- Rb3SiS3 [C2/m, no. 12], (112) surface: ML-r²SCAN+rVV10 ionization potential (IP) 3.41 eV
- Ni2In3 on F-terminated diamond(001): ML-r²SCAN with HSE06 band edges (remark: this method failed a lab check) barrier height ΦBn 1.21 eV
- R-3m CdCl2(0001)/P-3m1 SrMg2N2(0001) heterojunction: ML-r²SCAN+rVV10 with HSE06 band edges ΔEv (CdCl2 relative to SrMg2N2) -4.35 eV
- BaTm(AlO3)F2 [P63/m, no. 176], at 300 K: ML-r²SCAN κL (isotopically pure) 2.68 W/m-K